Estimates for ideal, clean interfaces

1. rhombohedral Bi(0001)/trigonal Mg4Ta2O9(0001): estimated r²SCAN+rVV10 (remark: this method failed a lab check: work of separation) separation work 0.42 J/m²
2. face-centered cubic Rh(110)/cubic SrTiO3(110): estimated r²SCAN+rVV10 (remark: this method failed a lab check: work of separation) separation work 1.66 J/m²